ML-r2SCAN on a learned potential's paths predicts that migration of the manganese vacancy in MnCr<sub>2</sub> in #141 (path: the easiest) has a migration energy of 1.08 eV.
ML-hybrid DFT (HSE06) predicts that ZrGaZnN<sub>3</sub> in #4 has a predicted E<sub>g</sub> of 3.56 eV.